Surrogate-model predictions

| compound | space group | case | functional | result |
|---|---|---|---|---|
| α-aluminum(III) oxide | R-3c | As on the O site paired with Fe on the Al site | ML-predicted DFT-HSE06 | Eb ((As_O-Fe_Al)^{•••••} from As_O^{••••} + Fe_Al^{•}, energy released on pairing) 0.48 eV |
| zincblende boron nitride | - | Ca on the B site paired with a H interstitial | surrogate DFT-HSE06 | Eb (Fermi energy at the valence band edge, energy released on pairing) 1.45 eV |
| β-trisilicon tetranitride | - | Hf on the Si site paired with a K interstitial | ML-DFT-HSE06 | Eb ((Hf_Si-K_i)′′ from Hf_Si′ + K_i′, energy released on pairing) 0.77 eV |
| elemental silicon (Si) | - | Cr interstitial paired with a H interstitial | ML-predicted DFT-HSE06 | Eb ((Cr_i-H_i)^{×} from Cr_i^{•} + H_i′, energy released on pairing) 1.61 eV |
| rutile GeO2 | P42/mnm | Cd on Ge's site next to N on O's site | surrogate DFT-HSE06 | Eb ((Cd_Ge-N_O)^{••••} from Cd_Ge^{×} + N_O^{••••}, energy released on pairing) 3.29 eV |
| wurtzite beryllium monoxide | P6_3mc | As on the Be site paired with Zn on the Be site | ML-DFT-HSE06 | Eb (Fermi energy at mid-gap, energy released on pairing) 0.09 eV |
| anatase titanium(IV) oxide | - | I on the O site paired with Re on the Ti site | ML-estimated DFT-HSE06 | Eb ((I_O-Re_Ti)^{•••} from I_O^{•} + Re_Ti^{••}, energy released on pairing) -0.37 eV |
| cuprite red copper oxide | - | Ca on the Cu site paired with Si on the Cu site | surrogate DFT-HSE06 | Eb ((Ca_Cu-Si_Cu)^{×} from Ca_Cu^{•} + Si_Cu′, energy released on pairing) 1.03 eV |
| monoclinic ordered Hf0.5Zr0.5O2 | Pc | B on the Hf site paired with La on the Hf site, alloy in an ordered configuration | estimated DFT-HSE06 | Eb ((B_Hf-La_Hf)^{•} from B_Hf^{•} + La_Hf^{×}, energy released on pairing) 1.6 eV |
| aluminium nitride (AlN) | - | S on the N site paired with a Fe interstitial | ML-estimated DFT-HSE06 | Eb ((S_N-Fe_i)′ from S_N^{×} + Fe_i^{×} + e⁻, energy released on pairing) 0.36 eV |
| monoclinic indium gallium zinc oxide (InGaZnO4) | P2/m | F on the O site paired with Ge on the Zn site, alloy in an ordered configuration | ML-DFT-HSE06 | Eb (Fermi energy at the valence band edge, energy released on pairing) -0.99 eV |
| sphalerite (zinc monosulfide) | - | Ba on the Zn site paired with Sc on the Zn site | ML-estimated DFT-HSE06 | Eb (Fermi energy at the valence band edge, energy released on pairing) 0.14 eV |
| c-diindium trioxide | - | Te on the O site paired with W on the In site | ML-DFT-HSE06 | Eb (Fermi level at the host's own trapped hole's level, energy released on pairing) -3.66 eV |
| germanium (Ge) | - | Li at a substitutional site paired with a Cl interstitial | ML-estimated DFT-HSE06 | Eb (Fermi energy at mid-gap, energy released on pairing) 1.72 eV |
| orthorhombic disilicon dinitride oxide (Si2N2O) | Cmc2_1 | Be on the Si site paired with a Mn interstitial | ML-DFT-HSE06 | Eb (neutral defects, energy released on pairing) 6.84 eV |
| cubic scandium sesquioxide | Ia-3 | Mg on the Sc site paired with a Ni interstitial | ML-estimated DFT-HSE06 | Eb ((Mg_Sc-Ni_i)^{•} from Mg_Sc′ + Ni_i^{••}, energy released on pairing) 1.03 eV |
| gallium mononitride (GaN) | - | O on the N site paired with a vanadium interstitial | surrogate DFT-HSE06 | Eb ((O_N-vanadium_i)^{×} from O_N^{•} + vanadium_i^{×} + e⁻, energy released on pairing) 0.47 eV |
| 4H-carborundum | - | vanadium on the Si site paired with a Cl interstitial | ML-DFT-HSE06 | Eb ((vanadium_Si-Cl_i)^{•} from vanadium_Si^{×} + Cl_i^{•}, energy released on pairing) 1.09 eV |
| cubic Y2O3 | Ia-3 | B on Y's site next to interstitial K | surrogate DFT-HSE06 | Eb (Fermi energy at mid-gap, energy released on pairing) 0.77 eV |
| monoclinic hafnium(IV) oxide | P2_1/c | N on the O site paired with an O monovacancy | ML-DFT-HSE06 | Eb (Fermi energy at the conduction band edge, energy released on pairing) -0.22 eV |
| monoclinic ZrO2 | P21/c | P on O's site next to Sc on Zr's site | ML-DFT-HSE06 | Eb (neutral defects, energy released on pairing) 2.62 eV |
| 2H-tungsten(IV) selenide | P6_3/mmc | C on the W site paired with Ta on the W site | ML-DFT-HSE06 | Eb ((C_W-Ta_W)′ from C_W^{×} + Ta_W′, energy released on pairing) 0.25 eV |
| α-quartz silicon(IV) oxide | P3_221 | Al on the Si site paired with N on the O site | ML-predicted DFT-HSE06 | Eb ((Al_Si-N_O)^{×} from Al_Si^{×} + N_O^{×}, energy released on pairing) 1.55 eV |
| tetragonal hafnium(IV) silicate (HfSiO4) | I4_1/amd | P on the Si site paired with Zr on the Hf site | ML-DFT-HSE06 | Eb (Fermi energy at mid-gap, energy released on pairing) 0.04 eV |
| beta-gallium sesquioxide | C2/m | F interstitial paired with the O self-interstitial | ML-predicted DFT-HSE06 | Eb ((F_i-O_i)^{×} from F_i′ + O_i^{•}, energy released on pairing) 1.04 eV |
| indium monophosphide (InP) | - | Sr on the In site paired with a Mn interstitial | ML-DFT-HSE06 | Eb ((Sr_In-Mn_i)^{×} from Sr_In′ + Mn_i^{•}, energy released on pairing) 0.62 eV |
| gallium monoarsenide (GaAs) | - | Ca on the Ga site paired with a Be interstitial | ML-predicted DFT-HSE06 | Eb (neutral defects, energy released on pairing) 1.74 eV |
| rhombohedral LaAlO3 | R-3c | Hf on Al's site next to Zn on Al's site | ML-predicted DFT-HSE06 | Eb (Fermi energy at the conduction band edge, energy released on pairing) 0.27 eV |
| zincblende Si0.5Ge0.5 | F-43m | P on the Ge site paired with the Ge self-interstitial, alloy in an ordered configuration | ML-DFT-HSE06 | Eb ((P_Ge-Ge_i)^{•} from P_Ge^{•} + Ge_i^{×}, energy released on pairing) 0.54 eV |
| zinc monoxide (ZnO) | - | As on the O site paired with Cu on the Zn site | ML-predicted DFT-HSE06 | Eb ((As_O-Cu_Zn)^{•} from As_O^{•} + Cu_Zn^{×}, energy released on pairing) 0.92 eV |